Surrogate-model predictions

{"compound": "polar orthorhombic HfO2", "system": "one Co atom in an interstitial position and interstitial Li side by side", "method": "ML-predicted HSE06", "remark": "shallow levels aren't counted", "thermodynamic +2/+1 level above the valence band [eV]": 4.23}